## Mn2VO3(ClO4) (Cm, #8)
ML-HSE06 hybrid DFT results
electronic permittivity: 4.65

## Ba2CaO3 (P-3m1, #164), antisite barium on the calcium sublattice (BaCa), under the most favorable growth conditions for the defect
ML-r2SCAN with HSE06 band edges results
remark: further charges may be stable
formation energy with Fermi level in mid gap: 0.21 eV

## Ag2SnSe3 (Fdd2, #43)
ML-HSE06 hybrid DFT results
predicted band gap: 0.60 eV

## Fddd TiSi2(111) on I4/mmm Bi2O2Se(103)
ML-r2SCAN+rVV10 results
remark: this method failed a lab check
work of separation: 1.18 J/m²

## amorphous Sc2Si2O7 on InP
ML-r2SCAN with hybrid band edges results
remark: a learned potential made the glass; this method failed a lab check
electron barrier: 3.44 eV

## Ge4Te3Se (R-3m, #166), temperature: 300
ML-r2SCAN+rVV10 results
mean lattice thermal conductivity with one isotope of each element at 300 K by the Boltzmann equation in r2SCAN: 3.05 W/(m K)

## Fr2AgMoCl6 (Fm-3m, #225)
ML-r2SCAN+U results
hole mass: 1.49 m_e

## Sr2LaPdN (P4/mmm, #123)
ML-r2SCAN meta-GGA results
plasma frequency: 3.22 eV

## MoP(0001) on top of orthorhombic perovskite BaTiO3(010)
ML-r2SCAN+rVV10 results
remark: this method failed a lab check
work of separation: 1.96 J/m²

## Lu2PbO5 (Cmcm, #63), substitutional bromine on the oxygen site (BrO)
ML-r2SCAN with HSE06 band edges results
remark: further charges may be stable
transition level above valence band (0/-1): 2.62 eV

## amorphous S75Ta14Sn11 oxide
ML-r2SCAN meta-GGA results
remark: a learned potential made the glass
static dielectric constant: 8.1

## BiCuS2 (R-3m, #166)
ML-HSEsol results
predicted band gap: 1.40 eV

## Sr2YNpO6 (P21, #4), at a temperature of 300 K
ML-r2SCAN meta-GGA results
isotopically pure lattice thermal conductivity: 2.54 W/(m K)

## LiNiCuSi (F-43m, #216)
ML-r2SCAN meta-GGA results
plasma frequency: 7.61 eV

## A15 tungsten, dilute solid solution of copper
ML-r2SCAN meta-GGA results
heat of solution from its element: 1.23 eV

## SnTa2O6 (C2/c, #15), substitutional aluminum on the tin site (AlSn)
ML-HSE06 hybrid DFT results
remark: further charges may be stable
transition level above valence band (0/-1): 2.72 eV